# Estimates from a network trained on simulations

With ML-DFT-r2SCAN, we obtain for Al<sub>8</sub>Pd<sub>2</sub>Bi in C2/m an abs. cross section per particle volume (small sphere in water, 700–1350 nm) of 3.18 μm²/μm³.

With ML-DFT-r2SCAN, we obtain for LaThFe<sub>3</sub>SiGe<sub>3</sub> in Fm-3m an abs. cross section per particle volume (small sphere in water, 700–1350 nm) of 5.53 μm²/μm³.

Calculations on HfRhPdAl in I-4m2 with ML-DFT-r2SCAN yield an abs. cross section per particle volume (small sphere in water, 700–1350 nm) of 4.34 μm²/μm³.

Calculations on Sr<sub>2</sub>MnSi in R3m with ML-r²SCAN+rVV10 yield an abs. cross section per particle volume (small sphere in water, 700–1350 nm) of 9.0 μm²/μm³.

With ML-DFT-r2SCAN, we obtain for Cd<sub>2</sub>CuAs in Amm2 an abs. cross section per particle volume (small sphere in water, 700–1350 nm) of 4.36 μm²/μm³.

With ML-DFT-r2SCAN, we obtain for HfAu<sub>2</sub>Ge<sub>2</sub> in I4/mmm an abs. cross section per particle volume (small sphere in water, 700–1350 nm) of 4.39 μm²/μm³.

Calculations on Sc<sub>6</sub>P<sub>3</sub>SeS<sub>2</sub> in C2/m with ML-DFT-r2SCAN yield an abs. cross section per particle volume (small sphere in water, 700–1350 nm) of 21.9 μm²/μm³.

With ML-DFT-r2SCAN, we obtain for La<sub>3</sub>Mn<sub>3</sub>Co<sub>2</sub>Ru<sub>2</sub>Au<sub>5</sub> in Amm2 an abs. cross section per particle volume (small sphere in water, 700–1350 nm) of 4.48 μm²/μm³.

With ML-DFT-r2SCAN, we obtain for Ca<sub>9</sub>MgZr<sub>2</sub> in P4/nmm an abs. cross section per particle volume (small sphere in water, 700–1350 nm) of 6.00 μm²/μm³.

With ML-DFT-r2SCAN, we obtain for TmPtZn in Pnma an abs. cross section per particle volume (small sphere in water, 700–1350 nm) of 5.01 μm²/μm³.

With ML-DFT-r2SCAN, we obtain for Ba8Al8ZnGa4Cu3 in P4mm an abs. cross section per particle volume (small sphere in water, 700–1350 nm) of 5.27 μm²/μm³.

Calculations on ZrTiC<sub>2</sub> in P6<sub>3</sub>/mmc with ML-DFT-r2SCAN yield an abs. cross section per particle volume (small sphere in water, 700–1350 nm) of 5.89 μm²/μm³.

Calculations on FeCo<sub>2</sub>Pt<sub>2</sub> in P2/m with ML-DFT-r2SCAN yield an abs. cross section per particle volume (small sphere in water, 700–1350 nm) of 3.89 μm²/μm³.

Calculations on ScPdAu in Cm with ML-DFT-r2SCAN yield an abs. cross section per particle volume (small sphere in water, 700–1350 nm) of 8.23 μm²/μm³.

With ML-DFT-r2SCAN, we obtain for TaCuGaAl in Pmmm an abs. cross section per particle volume (small sphere in water, 700–1350 nm) of 7.61 μm²/μm³.

With ML-DFT-r2SCAN, we obtain for Yb<sub>2</sub>Sc<sub>3</sub>Ni<sub>14</sub>Sb<sub>4</sub> in P-6 an abs. cross section per particle volume (small sphere in water, 700–1350 nm) of 4.89 μm²/μm³.

Calculations on CaLaPd2Al4 in Amm2 with ML-DFT-r2SCAN yield an abs. cross section per particle volume (small sphere in water, 700–1350 nm) of 6.54 μm²/μm³.

With ML-DFT-r2SCAN, we obtain for TiIrPtIn in I-4m2 an abs. cross section per particle volume (small sphere in water, 700–1350 nm) of 3.58 μm²/μm³.

With ML-DFT-r2SCAN, we obtain for ScNb<sub>6</sub>Ga<sub>2</sub>Co<sub>27</sub>AgW<sub>3</sub> in P4/mmm an abs. cross section per particle volume (small sphere in water, 700–1350 nm) of 2.78 μm²/μm³.

With ML-DFT-r2SCAN, we obtain for La2CuSn3 in Fmmm an abs. cross section per particle volume (small sphere in water, 700–1350 nm) of 4.51 μm²/μm³.

With ML-DFT-r2SCAN, we obtain for Zr6RuAl2 in P-62m an abs. cross section per particle volume (small sphere in water, 700–1350 nm) of 5.56 μm²/μm³.

With ML-r²SCAN+rVV10, we obtain for AuSi<sub>4</sub>Sb<sub>2</sub> in C2/m an abs. cross section per particle volume (small sphere in water, 700–1350 nm) of 4.33 μm²/μm³.

With ML-DFT-r2SCAN, we obtain for ZrCa<sub>2</sub>Zn in P4/mmm an abs. cross section per particle volume (small sphere in water, 700–1350 nm) of 5.60 μm²/μm³.

Calculations on TiTaMn in Imma with ML-DFT-r2SCAN yield an abs. cross section per particle volume (small sphere in water, 700–1350 nm) of 3.41 μm²/μm³.